We used a machine-learned model to estimate what the named method would give for every value below; these are not calculations or measurements. Some random noise has been added.

System: a vacancy whose nearest neighbours include three Ga and one N in α-Ge; functional: surrogate HSE; total neutral-cluster binding energy: 3.3 eV.
The predicted segregation energy (best interface site versus semiconductor bulk, negative values favour pile-up) for an interface between Au$_{2}$Ga and Si(110) containing C substituting for Si (remark: an idealized interface), using surrogate r²SCAN, is about -0.7 eV.
The surrogate HSE result for the binding energy (positive means attraction) for neutral defects of the Nb$_{i}$–Bi$_{Si}$ complex in zincblende SiGe (F$\bar{4}$3m, ordered alloy) is -0.38 eV.
Here the binding energy (positive if they attract) (between neutral defects) for the (As(O) + Y(Ti)) complex in tetragonal SrTiO3 is given by surrogate HSE as 0.50 eV.
The surrogate HSE prediction for the complex binding energy (neutral defects, positive = bound) of the Br_Ge-C_Ge complex in zinc-blende Si0.5Ge0.5 (chemically ordered alloy) is 1.10 eV.
The short answer is that the surrogate HSE binding energy (positive if they attract) (between neutral defects) for a ruthenium interstitial complexed with nickel substituting for hafnium in monoclinic HfO₂ is 5.8 eV.
The interface segregation energy (lowest-energy interface site minus semiconductor bulk site) that surrogate r²SCAN assigns to the Mn interstitial at the SiGe(110) face beneath a layer of Zr$_{2}$Si (relaxed from COD 2310931) (remark: an idealized interface) is about -1.87 eV.
The table lists the surrogate r²SCAN interface segregation energy (referenced to the dopant inside the semiconductor, negative if the best interface site attracts it) for one Cu atom in an interstitial position at the Au/Si(111) interface (remark: an idealized interface) as -1.50 eV.
Within surrogate HSE, the pair binding energy (energy of the isolated neutral defects minus that of the neutral pair) for a defect pair in ML WSe$_{2}$ with a single Sb atom replacing Se next to substitutional Pd on the W site comes to 1.3 eV.
Turning to the Zn-Mn pair (Znᵢ–Mn_Al) in wurtzite AlN (P6₃mc, No. 186), the surrogate HSE binding energy (positive if they attract) (between neutral defects) amounts to 2.69 eV.
The surrogate HSE value of the stepwise interstitial binding energy for diamond-cubic germanium (Fd-3m) containing Mn at an interstitial site attached to a single Al4V defect (remark: all defects neutral) is about 2.6 eV.
For the Re-vacancy pair (Re_Al–V_O) in theta-Al2O3, the binding energy (positive if they attract) (between neutral defects) at the surrogate HSE level of theory is about 1.53 eV.
Within the surrogate r2SCAN+rVV10 approximation, the interfacial work of separation for Mo(110) bonded to LaOCl(001) with Cl impurities at 7.1e14 cm⁻² in between (remark: this method failed a lab check: a work of adhesion's change between two substrates) takes the value 0.51 J/m².
Entry for a layer of Co(0001) on a substrate of baddeleyite-structured ZrO$_{2}$(-111) with 9.0e14 Si atoms per square centimetre sandwiched between them (remark: this method failed a lab check: a work of adhesion's change between two substrates): surrogate r2SCAN+rVV10 relaxed work of separation = about 1.1 J/m².
Estimated segregation energy (best interface site versus semiconductor bulk, negative values favour pile-up) for interstitial F at the interface of Si(111) with an overlayer of TaNi$_{2}$ (relaxed from COD 1522278) (remark: an idealized interface) (surrogate r²SCAN): -0.8 eV.
